Machine-learning estimates, not calculations

We ran surrogate r2SCAN+rVV10 on ScGe(111) on top of Ti₂O₃(011̄2) and found that its work of separation (WoS) is 1.49 J/m2. We ran surrogate r2SCAN+rVV10 on MgI₂(0001) on top of SrZrN₂(101̄4) and found that its work of separation (WoS) is 0.33 J/m2. When AlN(0001)A on top of Rb₂Te(111) is calculated with surrogate r2SCAN+rVV10, the work of separation (WoS) is 0.89 J/m2. When P4/mbm V3B2(100) on P21/c La2Si2O7(001) is calculated with surrogate r2SCAN+rVV10 (remark: this method failed a lab check: work of separation), the work of separation (WoS) is 1.91 J/m2. We ran surrogate r2SCAN+rVV10 on tetragonal BaTiO₃(100) on top of Sb₂AsS₂(201̄) and found that its work of separation (WoS) is 0.49 J/m2. We ran surrogate r2SCAN+rVV10 on ZrGe₂(010) on top of MnIr(110) and found that its work of separation (WoS) is 4.55 J/m2. We ran surrogate r2SCAN+rVV10 on NbSe₂(0001) on top of Gd₂BiO₂(103) and found that its work of separation (WoS) is 1.06 J/m2. We ran surrogate r2SCAN+rVV10 on Ni₃Si(111) on top of FeNi(100) and found that its work of separation (WoS) is 3.96 J/m2. We ran surrogate r2SCAN+rVV10 on NiSi₂(110) on top of Pd(111) and found that its work of separation (WoS) is 4.16 J/m2. When LaZn(110) on top of HoHg(100) is calculated with surrogate r2SCAN+rVV10, the work of separation (WoS) is 2.18 J/m2. When Y₄C₅(110) on top of Cs₂PtC₂(112̄0) is calculated with surrogate r2SCAN+rVV10 (remark: this method failed a lab check: work of separation), the work of separation (WoS) is 0.94 J/m2. When Pb(111) on a rock salt-structured CaO(110) substrate is calculated with surrogate r2SCAN+rVV10 (remark: this method failed a lab check: a work of adhesion's change between two substrates), the interfacial cleavage energy is 0.92 J/m2. We ran surrogate r2SCAN+rVV10 on HfW₂(111) on top of InGaSb₂(001) [zincblende (100)] (remark: this method failed a lab check: work of separation) and found that its work of separation (WoS) is 3.52 J/m2. When P63/mmc Nb2AlC(0001) on I41/a CaMoO4(101) is calculated with surrogate r2SCAN+rVV10 (remark: this method failed a lab check: work of separation), the work of separation (WoS) is 1.99 J/m2. We ran surrogate r2SCAN+rVV10 on Ta₄N₅(100) on top of RbLuSe₂(0001) (remark: this method failed a lab check: work of separation) and found that its work of separation (WoS) is 0.56 J/m2. When Pm-3m Cu3Au(100) on P63/mmc Dy(0001) is calculated with surrogate r2SCAN+rVV10, the work of separation (WoS) is 3.19 J/m2. When Gd₃GaO₆(110) on top of BaMg₂P₂(101̄1) is calculated with surrogate r2SCAN+rVV10, the work of separation (WoS) is 1.03 J/m2. We ran surrogate r2SCAN+rVV10 on hexagonal CdS(112̄0) on top of KInTe₂(110) and found that its work of separation (WoS) is 0.41 J/m2. We ran surrogate r2SCAN+rVV10 on Tl(0001) on a C40-structured NbSi₂(0001) substrate (remark: this method has passed no lab check, and failed one on pairs that react) and found that its interfacial cleavage energy is 1.51 J/m2. We ran surrogate r2SCAN+rVV10 on Pm-3m PrMg(100) on P42/mnm MoO2(100) and found that its work of separation (WoS) is 3.29 J/m2. We ran surrogate r2SCAN+rVV10 on Cr₃C(011) on top of Ca₃BN₃(110) (remark: this method failed a lab check: work of separation) and found that its work of separation (WoS) is 3.18 J/m2. We ran surrogate r2SCAN+rVV10 on hexagonal Co(101̄1) on top of VN(100) and found that its work of separation (WoS) is 2.95 J/m2. We ran surrogate r2SCAN+rVV10 on TiAlN₂(001) [rock salt (100)] on top of KAs(001) (remark: this method failed a lab check: work of separation) and found that its work of separation (WoS) is 0.36 J/m2. When NdBO₃(101) on top of CaGe₂O₅(100) is calculated with surrogate r2SCAN+rVV10, the work of separation (WoS) is 1.12 J/m2. We ran surrogate r2SCAN+rVV10 on Fm-3m ErSb(100) on Fm-3m Au(100) and found that its work of separation (WoS) is 1.81 J/m2. We ran surrogate r2SCAN+rVV10 on P6/mmm HfB2(11-20) on Cmcm CrB(010) and found that its work of separation (WoS) is 5.09 J/m2. We ran surrogate r2SCAN+rVV10 on BaAgSb(0001) on top of RuGa₂(001) and found that its work of separation (WoS) is 0.97 J/m2. We ran surrogate r2SCAN+rVV10 on P-3m1 Co2AlSi2(11-20) on P4/mmm CoPt(001) and found that its work of separation (WoS) is 4.21 J/m2. When Al(100) on top of BP(110) is calculated with surrogate r2SCAN+rVV10 (remark: this method failed a lab check: work of separation), the work of separation (WoS) is 1.83 J/m2. We ran surrogate r2SCAN+rVV10 on Cu₂GeSe₃(010) on top of CaTiO₃(001) and found that its work of separation (WoS) is 0.91 J/m2. We ran surrogate r2SCAN+rVV10 on Pt₂Ge(101̄0) on top of AlB2-type YSi₂(112̄0) and found that its work of separation (WoS) is 2.71 J/m2. When ScNi₂(100) on top of BaMg₂Bi₂(101̄1) is calculated with surrogate r2SCAN+rVV10 (remark: this method failed a lab check: work of separation), the work of separation (WoS) is 1.66 J/m2.